Estimates for ideal, clean interfaces

[estimated r2SCAN+rVV10] TmAu (111) on a TiSi2 (010) [Cmcm] substrate: work of separation W_sep = 2.75 J/m²
[estimated r2SCAN+rVV10] NbRu (111) on an AlInP2 (112) [zincblende (110)] substrate (remark: this method failed a lab check: work of separation): work of separation W_sep = 2.91 J/m²
[estimated r2SCAN+rVV10] VB2 (10-11) on a MoSe2 (0001) substrate (remark: this method failed a lab check: work of separation): work of separation W_sep = 0.44 J/m²
[estimated r2SCAN+rVV10] P42/nmc Zn3P2(001) on F-43m CuBr(100): work of separation W_sep = 1.28 J/m²
[estimated r2SCAN+rVV10] Fm-3m CaF2(111) on F-43m ZnSe(111)A: work of separation W_sep = 0.73 J/m²
[estimated r2SCAN+rVV10] CuGaS2 (101) on an InF3 (01-12) substrate: work of separation W_sep = 0.89 J/m²
[estimated r2SCAN+rVV10] MgSb2O6 (001) on an AlTaO4 (010) substrate: work of separation W_sep = 3.27 J/m²
[estimated r2SCAN+rVV10] I-42m NiSi3P4(100) on Pnna GeAsSe(001): work of separation W_sep = 0.23 J/m²
[estimated r2SCAN+rVV10] Hf (0001)/corundum-type Al2O3 (0001) interface (remark: this method failed a lab check: a work of adhesion's change between two substrates): work of separation W_sep = 1.85 J/m²
[estimated r2SCAN+rVV10] I4/mmm Mn2Au(001) on P-31m Li2ZrF6(10-10) (remark: this method failed a lab check: work of separation): work of separation W_sep = 0.63 J/m²
[estimated r2SCAN+rVV10] Nb3Al2C (100) on an Al (100) substrate: work of separation W_sep = 3.29 J/m²
[estimated r2SCAN+rVV10] Pt (001)/VC (110) interface (remark: this method has passed no lab check, and failed one on pairs that react): work of separation W_sep = 4.73 J/m²
[estimated r2SCAN+rVV10] TiS3 (001) on a Sr3SiO (100) substrate: work of separation W_sep = 1.35 J/m²
[estimated r2SCAN+rVV10] R-3m NaHoS2(10-14) on I4/mmm Sr2ZnN2(001): work of separation W_sep = 1.21 J/m²
[estimated r2SCAN+rVV10] Ca(111) on Ga2O3(11−20) (corundum structure) (remark: this method failed a lab check: a work of adhesion's change between two substrates): work of separation W_sep = 3 J/m²
[estimated r2SCAN+rVV10] Pm-3m ScPd3(110) on I4/mmm TaNi2(110): work of separation W_sep = 4.13 J/m²
[estimated r2SCAN+rVV10] Sc2C (01-11) on an YB2 (10-11) substrate: work of separation W_sep = 2.58 J/m²
[estimated r2SCAN+rVV10] IrSi (010) on a tetragonal ZrO2 (101) substrate (remark: this method failed a lab check: work of separation): work of separation W_sep = 1.93 J/m²
[estimated r2SCAN+rVV10] fcc Co (111) on an Ir (110) substrate: work of separation W_sep = 4.65 J/m²
[estimated r2SCAN+rVV10] Zr (0001)/Si-ended Mo3Si (110) interface (remark: this method has passed no lab check, and failed one on pairs that react): work of separation W_sep = 4.11 J/m²
[estimated r2SCAN+rVV10] Pt2Si (112) on a Cr5B3 (101) substrate: work of separation W_sep = 4.01 J/m²
[estimated r2SCAN+rVV10] cubic TaN (100) on a CaTi2O4 (001) substrate: work of separation W_sep = 2.08 J/m²
[estimated r2SCAN+rVV10] Bi (0001)/TiB (210) interface (remark: this method has passed no lab check, and failed one on pairs that react): work of separation W_sep = 1.34 J/m²
[estimated r2SCAN+rVV10] Fm-3m Ir(110) on Fd-3m TiW(110) [bcc (110)]: work of separation W_sep = 6.18 J/m²
[estimated r2SCAN+rVV10] Pm-3m YAg(111) on R-3c Ni3C(01-12): work of separation W_sep = 3.97 J/m²
[estimated r2SCAN+rVV10] Os (0001)/AlPO4 (10−12) interface (remark: this method failed a lab check: a work of adhesion's change between two substrates): work of separation W_sep = 1.03 J/m²
[estimated r2SCAN+rVV10] Fm-3m Ni(100) on P21/c HfO2(10-1) (remark: this method failed a lab check: work of separation): work of separation W_sep = 1.64 J/m²
[estimated r2SCAN+rVV10] LaNi2 (100) on a TbMg (100) substrate: work of separation W_sep = 2.74 J/m²
[estimated r2SCAN+rVV10] ZrS (001) on a Fe2B (001) substrate: work of separation W_sep = 2.59 J/m²
[estimated r2SCAN+rVV10] Sb2Se3 (100) on a Li2Te (110) substrate: work of separation W_sep = 0.25 J/m²
[estimated r2SCAN+rVV10] Ca (111)/4H-type SiC (10−10) interface (remark: this method failed its lab check): work of separation W_sep = 2.84 J/m²
[estimated r2SCAN+rVV10] Sr2Si (100) on a B (01-12) substrate: work of separation W_sep = 2.34 J/m²